Machine-learning estimates, not calculations

Q: What does estimated HSE give for S on O's site next to interstitial Na in HfO2 (space group Pca21) (remark: shallow levels aren't counted)?
A: The (+/3+) charge transition level above the VBM is 1.86 eV.